Estimated by a model fitted to DFT

1. tetragonal MnGa(001)/trigonal IrGe4(10-11) junction: ML-r2SCAN+rVV10 work of separation 2.9 J m-2